{"formula": "Mo₂InTa₂Hf₂Sr", "sg": "Cmmm, No. 65", "xc": "ML-DFT (r2SCAN)", "ratio of absorption cross-section to particle volume for a small sphere suspended in water at wavelengths of 700 to 1350 nm [μm²/μm³]": 5.12}